Provenance: each value below was estimated by a machine-learned model emulating the named method, and none was calculated or measured. Some random noise has been added.

Modelling C at a site normally held by Te and the Se_Mo substitutional defect in adjacent positions in the 1L-MoTe2 lattice with ML-predicted HSE06, one finds that the defect-pair binding energy (all species neutral, positive for attraction) is 0.3 eV.
In the ML-predicted HSE06 description of C on B's site next to Ti on B's site in cubic BAs (F-43m), the association energy (neutral defects, positive if bound) is 1.4 eV.
When a vacant Sr site next to a Ru interstitial in tetragonal strontium titanium trioxide is treated with ML-predicted HSE06, the binding energy Eb (energy cost of separating the pair) for neutral defects is 4.9 eV.
With the ML-predicted HSE06 functional, the binding energy (positive if they attract) (between neutral defects) for a Pd–C defect pair (Pd_i–C_Ga) in zinc-blende GaP (F-43m, No. 216) works out to about 1.1 eV.
The neutral-pair binding energy for the nearest-neighbour configuration of S at a site normally held by Se and the Be_Mo substitutional defect in 1L-MoSe2, according to ML-predicted HSE06, is about 0.7 eV.
Applied to a P-for-Ge substitution neighboring Ag at an interstitial site in tetragonal germanium(IV) oxide, ML-predicted HSE06 gives the binding energy Eb (neutral defects, energy cost of separating the pair) as about 1.2 eV.
The short answer is that the ML-predicted HSE06 binding energy of the complex for neutral defects (positive = bound) for the H_i–Fe_i pair in rutile (TiO2) is 0.8 eV.
In this work, the E_bind for neutral pair from neutral constituents (energy cost of separating the pair) for Al on Zn's site next to interstitial Fe in ZnTe (F-43m) at the ML-predicted HSE06 level is 0.8 eV.
What does ML-predicted HSE06 give for the complex binding energy (energy cost of separating the pair) for neutral defects of the Sr_Al-Al_i associate in theta-aluminum(III) oxide? 6.3 eV.
As for a Pd–Cl defect pair (Pd_i–Cl_N) in AlN, the binding energy (positive if they attract) (between neutral defects) with ML-predicted HSE06 comes out at about 1.31 eV.
In ML-predicted HSE06, the binding energy (positive if they attract) (between neutral defects) associated with Be on Al's site next to interstitial Ag in wurtzite AlN (P63mc) is 5.7 eV.
With the ML-predicted HSE06 functional, the binding energy (neutral pair from neutral constituents, > 0 is attractive) for C on P's site next to H on P's site in zinc-blende GaP (F-43m) works out to about 1.01 eV.
Modelling Nbᵢ-Mo_{Ga} in gallium arsenide with ML-predicted HSE06, one finds that the complex binding energy for neutral pair from neutral constituents (energy cost of separating the pair) is 1.8 eV.
For an extra W atom on the monolayer directly beside the Te-on-S substitution in 1L-WS2, the binding energy (energy released when two neutral defects form a neutral pair) expected from ML-predicted HSE06 is 0.68 eV.
Note on a Br-for-O substitution adjacent to a S interstitial in B1 magnesium oxide: Eb for neutral defects (isolated defects minus complex) with ML-predicted HSE06 is about 3.9 eV.
